Surrogate-model predictions

1. hexagonal Re (0001)/rhombohedral Zr3O (0001) stack: ML-predicted r2SCAN+rVV10 work of separation 5.03 J/m²
2. cubic Fe (110)/cubic Mg3NF3 (100) stack: ML-predicted r2SCAN+rVV10 (remark: this method failed a lab check: work of separation) work of separation 1.31 J/m²
3. Pb (111) on Ta2O5 (111): ML-predicted r2SCAN+rVV10 (remark: this method failed a lab check: a work of adhesion's change between two substrates) work of separation 0.41 J/m²
4. trigonal Ta2C (10-10)/tetragonal GeO2 (100) stack: ML-predicted r2SCAN+rVV10 (remark: this method failed a lab check: work of separation) work of separation 4.65 J/m²
5. tetragonal FeNi (001)/CsCl-type TbZn (110) stack: ML-predicted r2SCAN+rVV10 work of separation 3.18 J/m²
6. hexagonal ScB2 (0001)/cubic CdTe (100) stack: ML-predicted r2SCAN+rVV10 (remark: this method failed a lab check: work of separation) work of separation 1.99 J/m²
7. cubic Ge (100)/tetragonal AlGaAs2 (001) [zincblende (100)] stack: ML-predicted r2SCAN+rVV10 work of separation 1.09 J/m²
8. hexagonal Co (0001)/trigonal B2O3 (01-11) stack: ML-predicted r2SCAN+rVV10 (remark: this method failed a lab check: work of separation) work of separation 0.44 J/m²
9. tetragonal Co2B (211)/fcc Co (100) stack: ML-predicted r2SCAN+rVV10 work of separation 4.55 J/m²
10. perovskite CaSnO3 (010)/tetragonal AgLaOS (001) stack: ML-predicted r2SCAN+rVV10 work of separation 1.59 J/m²
11. R-3m RbLaS2(10-14) on R-3m RbSmSe2(10-14): ML-predicted r2SCAN+rVV10 work of separation 0.91 J/m²
12. cubic CoSi2 (110)/cubic Rb3AuO (110) stack: ML-predicted r2SCAN+rVV10 (remark: this method failed a lab check: work of separation) work of separation 0.62 J/m²
13. Fddd TiGe2(010) on Fm-3m GeTe(100): ML-predicted r2SCAN+rVV10 (remark: this method failed a lab check: work of separation) work of separation 0.96 J/m²
14. R-3 Mo3Te4(10-11) on P63/mmc Os(10-10): ML-predicted r2SCAN+rVV10 work of separation 2.02 J/m²
15. Fd-3m YPt2(111) on Fm-3m HfB12(111): ML-predicted r2SCAN+rVV10 work of separation 4.79 J/m²
16. tetragonal Hf5Te4 (110)/TaN (11-20) [P-6m2] stack: ML-predicted r2SCAN+rVV10 work of separation 2.03 J/m²
17. Li (110) on Pt-ended PtCoO2 (0001): ML-predicted r2SCAN+rVV10 (remark: this method has passed no lab check, and failed one on pairs that react) work of separation 3.75 J/m²
18. rhombohedral RbNdS2 (10-14)/hexagonal CrSi2 (10-10) stack: ML-predicted r2SCAN+rVV10 work of separation 1.37 J/m²
19. cubic ThN (111)/tetragonal Sn (101) stack: ML-predicted r2SCAN+rVV10 work of separation 2.69 J/m²
20. Pnma Ru2Si(100) on Fm-3m MgSe(100): ML-predicted r2SCAN+rVV10 (remark: this method failed a lab check: work of separation) work of separation 1.98 J/m²
21. rock-salt InTe (111)/orthorhombic SnS (100) stack: ML-predicted r2SCAN+rVV10 (remark: this method failed a lab check: work of separation) work of separation 0.39 J/m²
22. rock-salt HgPo (110)/cubic AlSb (110) stack: ML-predicted r2SCAN+rVV10 (remark: this method failed a lab check: work of separation) work of separation 1.11 J/m²
23. hexagonal AlB2 (0001)/orthorhombic Pd3S (111) stack: ML-predicted r2SCAN+rVV10 work of separation 4.3 J/m²
24. La(111) on TiO2(110) (brookite structure): ML-predicted r2SCAN+rVV10 (remark: this method failed a lab check: a work of adhesion's change between two substrates) work of separation 2.35 J/m²
25. cubic Pd16S7 (110)/cubic ScPt (110) stack: ML-predicted r2SCAN+rVV10 work of separation 3.2 J/m²
26. tetragonal VNi3 (001)/tetragonal FePt (001) stack: ML-predicted r2SCAN+rVV10 work of separation 5.56 J/m²
27. P63/mmc Os(0001) on F-43m InAs(110): ML-predicted r2SCAN+rVV10 (remark: this method failed a lab check: work of separation) work of separation 2.44 J/m²
28. Fm-3m YH2(111) on P63/mmc Sr(10-10): ML-predicted r2SCAN+rVV10 work of separation 0.75 J/m²
29. orthorhombic Y4C5 (100)/tetragonal NbAs (001) stack: ML-predicted r2SCAN+rVV10 work of separation 2.47 J/m²
30. monoclinic La2Si2O7 (011)/pyroxene-type BiGaO3 (001) stack: ML-predicted r2SCAN+rVV10 work of separation 0.76 J/m²
31. Pmmn Ag3Sn(100) on P6222 NbSi2(10-10): ML-predicted r2SCAN+rVV10 work of separation 2.09 J/m²
32. CaCu5-type ThIr5 (10-10)/rhombohedral NaInS2 (10-14) stack: ML-predicted r2SCAN+rVV10 (remark: this method failed a lab check: work of separation) work of separation 1.91 J/m²